# Values estimated by a neural network for materials that may not exist

formula & symmetry & case & method & remark & result \\
\hline
rhombohedral NaLuS2(10-14)/hexagonal InN(11-20) interface & - & - & ML-r2SCAN+rVV10 & this method failed a lab check & work of separation 1.22 J/m² \\
a-Al0.8Sm0.2O1.09N0.27 on SiGe & - & - & ML-r2SCAN with hybrid band edges & a learned potential made the glass; this method failed a lab check; 4f levels left out & electron barrier 1.88 eV \\
FeCoB & Fmmm & (001) facet & ML-r²SCAN & - & work function 5.14 eV \\
KAuC2 & P21/c & interstitial C & ML-r2SCAN with HSE06 band edges & further charges may be stable & transition level above valence band (+1/0) 0.91 eV \\
iron(III) oxyfluoride (FeOF) & Pmmn & - & ML-r2SCAN+U+rVV10 & without LO-TO splitting & top optical phonon 697 cm⁻¹ \\
Na4Ti3O8 & P4_132 & - & ML-r²SCAN & - & shear modulus 48.0 GPa \\
La2Fe3Al5 & Ibam & - & ML-r²SCAN & - & bulk modulus 80 GPa \\
trigonal Nd2O2S(01-11)/orthorhombic SrCO3(101) interface & - & - & ML-r2SCAN+rVV10 with HSE06 band edges & 4f levels left out & valence offset (film less substrate) 1.72 eV \\
Ni11O12 & P3_112 & (2-1-14) facet & ML-r2SCAN+U & - & ionization potential 5.09 eV \\
B-type pentoxide-structured Nb2O5(111) covered by La(001) & - & - & ML-r2SCAN+rVV10 with HSE06 band edges & - & electron barrier 0.27 eV \\
Pb2GaSbS5 & Cmc21 & - & ML-r2SCAN and r2SCAN+rVV10 & - & electronic permittivity 9.2 \\
Ca2Zn7 & Cmcm & neutral vacant calcium site (Va_{Ca}), Ca-rich growth conditions & ML-r²SCAN & - & defect formation energy 2.32 eV \\